None of the values below was calculated or measured; each is a machine-learned estimate of what the named method would yield. Some random noise has been added.

This section concerns Au at an interstitial site located at the Si(001)/YGe boundary (remark: an idealized interface), whose dopant segregation energy in ML-r2SCAN is -2.3 eV.
With exchange and correlation described by ML-r2SCAN, the best-site segregation energy (interface minus semiconductor interior) for the amorphous Sc0.9Si0.1O1.55/Ge(001) interface with substitutional Ga (remark: an idealized interface; a learned potential made the glass) is -0.68 eV.
The ML-r2SCAN number for the interfacial dopant segregation energy of the Ag interstitial at the SiGe(001) face beneath a layer of Sr5Si3 (remark: an idealized interface) is -2.8 eV.
Estimated segregation energy for As at a site normally held by Si at the boundary between Si(111) and a film of AgZn (relaxed from COD 9008800) (remark: an idealized interface) (ML-r2SCAN): -1.3 eV.
As for As occupying one Si site at an interface site in the ErSi/SiGe(001) stack (remark: an idealized interface), the interfacial segregation energy (energy at the preferred interface site, taking the semiconductor interior as zero) with ML-r2SCAN comes out at -2.14 eV.
When Ni at an interstitial site at the interface of Si(110) with an overlayer of MoN (remark: an idealized interface) is treated with ML-r2SCAN, the segregation energy (final minus initial energy as the dopant leaves the semiconductor interior for the best interface site) is about -0.8 eV.
The ML-r2SCAN value of the segregation energy for In on a host lattice site in the interfacial region of BeCu/SiGe(001) (remark: an idealized interface) is -0.8 eV.
We consider one Ti atom in an interstitial position at an interface site in the Ti2In5 (relaxed from COD 7222709)/Si(111) stack (remark: an idealized interface), for which the ML-r2SCAN segregation energy is -1.1 eV.
The short answer is that the ML-r2SCAN interface segregation energy (referenced to the dopant inside the semiconductor, negative if the best interface site attracts it) for the ScNi2Ga/Si(001) interface with a single Zn interstitial (remark: an idealized interface) is -2.0 eV.
Here the interface segregation energy (lowest-energy interface site minus semiconductor bulk site) for substitutional Be on the Ge site at the boundary between Ge(110) and a film of CaSi (CrB type) (remark: an idealized interface) is given by ML-r2SCAN as -0.5 eV.
ML-r2SCAN | the N-on-Si substitution at an interface site in the Cr3Ga/Si(111) stack (remark: an idealized interface) | segregation energy (best interface site versus semiconductor bulk, negative values favour pile-up) | -2.4 eV
In the ML-r2SCAN description of Mn at an interstitial site located at the Ge(001)/TiIr boundary (remark: an idealized interface), the bulk-to-interface transfer energy (dopant energy at the best interface site minus that in the semiconductor) is -2.2 eV.
In ML-r2SCAN, the minimum segregation energy (interface minus semiconductor interior, at the most favourable site) associated with the Zn-on-Si substitution at the amorphous Ta0.8B0.2O2.3/Si3Ge(001) interface (remark: an idealized interface; a learned potential made the glass) is -0.2 eV.
Q: What is the ML-r2SCAN interfacial segregation energy for Ni at an interstitial site located at the Si(001)/NiGe boundary (remark: an idealized interface)? A: -1.0 eV.
Method: ML-r2SCAN; property: interface segregation energy; structure: the La/Si(001) interface with a single N interstitial (remark: an idealized interface); value: -3.03 eV.
